## amorphous P80Sr20 oxide
ML-r²SCAN+rVV10 results
remark: a learned potential made the glass
mass per unit volume: 2.9 g/cm3

## monolayer MoSe2 on ZrSiTe
ML-r²SCAN+rVV10 results
work of separation without relaxation: 0.3 J/m^2

## Ba3CaTe4 (Cmmm)
ML-HSE06 results
estimated energy gap: 2.2 eV

## Nb(110) on top of N-ended ε-Fe2N-structured Ta2N(−12−11)
ML-r²SCAN+rVV10 results
remark: this method failed a lab check
work of separation (WoS): 4.2 J/m^2

## orthorhombic In15GaSn4 (Ama2)
ML-r2SCAN results
modulus of elasticity in shear: 7 GPa

## a-PbO-La2O3 (molar ratio 68.4:31.6)
ML-r²SCAN+rVV10 results
remark: a learned potential made the glass
elastic modulus: 44 GPa

## cubic RhSi(110)/cubic NdSe(100) stack
ML-r²SCAN+rVV10 results
remark: this method failed a lab check
work of interfacial separation: 1.8 J/m^2

## Rb2Ce3PuTeS6 (P4), (110) surface
ML-RPBE results
ΔE_N (RPBE): 0.7 eV

## tetragonal Ta10Bi3Mo3Ir2 (P42/mnm)
ML-r2SCAN results
incompressibility: 137 GPa

## orthorhombic BiCr2NiO8 (Cmmm)
ML-r²SCAN+U results
bare plasma frequency ωpl: 1.1 eV

## orthorhombic Ba3TeO4Br2 (Amm2)
ML-r²SCAN+rVV10 results
remark: without LO-TO splitting
highest optical phonon frequency at Γ: 671 cm-1

## orthorhombic H2SO4(001) (Pnma), from the bulk band edges
ML-HSE06 results
ionization potential (IP): 9.7 eV

## orthorhombic AgInTe2 (Pna21), H_i
an ML model of the study of a defect (r²SCAN, against HSE06's band edges) results
remark: further charges may be stable
defect formation energy for a midgap Fermi level, minimized over the allowed atomic chemical potentials: 1.7 eV

## Mg4Cu6Te6Se (R-3m)
ML-r²SCAN and r²SCAN+rVV10 results
static dielectric constant ε0: 17

## Si2NiTe2Ir2 (Pmn21)
ML-r²SCAN, quasi-harmonic to first order results
average linear CTE at 300 K (r2SCAN): 8 ppm/K

## P6422 TaSi2(10-10) on Pbcn BiVO4(010), fit 2
ML-r²SCAN+rVV10 with HSE06 band edges results
remark: this method failed a lab check
electron Schottky barrier: 0.3 eV

## Lu5Si3/6H-SiC(0001) interface
ML-r²SCAN with HSE06 band edges results
remark: this method failed a lab check
electron Schottky barrier: 0.9 eV

## Cmc21 Bi2SiO5(100) on Pm-3m KMgH3(100)
ML-r²SCAN+rVV10 with HSE06 band edges results
valence band offset ΔEv (positive if lower in KMgH3): -1.2 eV

## tetragonal BaCaMg2F8 (I-4)
ML-r2SCAN results
remark: without LO-TO splitting
highest optical phonon frequency at Γ: 523 cm-1

## YScO3/NaNbO3 heterojunction, coherently strained to (001)-oriented LaAlO3
an ML model of a dielectric-dependent hybrid + spin-orbit coupling results
remark: this method failed a lab check
valence band offset ΔEv (positive if lower in NaNbO3): 0.2 eV

## IrGa/AlGaSb2(001) interface
ML-r²SCAN with HSE06 band edges results
remark: this method failed a lab check
electron Schottky barrier: 0.5 eV

## Rb2CaMgAs2 (P-4m2)
ML-r²SCAN+rVV10 results
effective hole mass: 1.9 m_0

## a-Al2O3 covered by OsRe, with 7 interfacial O atoms per nm²
ML-r2SCAN results
remark: a learned potential made the glass
ideal work of separation with unrelaxed surfaces: 1.5 J/m^2

## hexagonal Ti(10-10)/cubic Xe(100) stack
ML-r²SCAN+rVV10 results
remark: this method failed a lab check
work of interfacial separation: 0.3 J/m^2

## monoclinic Tl2S5 (C2/c)
ML-r²SCAN+rVV10 results
average electron effective mass: 0.6 m_0

## orthorhombic Sr5S2Se2 (Cmce)
ML-r²SCAN+rVV10 results
bare plasma frequency ωpl: 0.9 eV

## 2L-Pb5S2I6
ML-r²SCAN+rVV10 results
remark: this method failed a lab check
interlayer separation energy: 0.22 J/m^2

## monoclinic Ag2SbIrS4 (Pm)
ML-HSE06 results
formation energy per atom: -0.3 eV atom⁻¹

## orthorhombic ScMn4MoPt2 (Pmm2)
ML-r2SCAN results
formation energy per atom: -0.4 eV atom⁻¹

## a-S79Al11Sn8Te2
ML-r²SCAN+rVV10 results
remark: a learned potential made the glass
elastic modulus: 19 GPa

## orthorhombic LaIO3(110) (Pbcm), from the bulk band edges
ML-HSE06 results
ionization potential (IP): 6.1 eV

## a-Si0.8La0.2O1.05N0.57
ML-r²SCAN+rVV10 results
remark: a learned potential made the glass
mass per unit volume: 3.6 g/cm3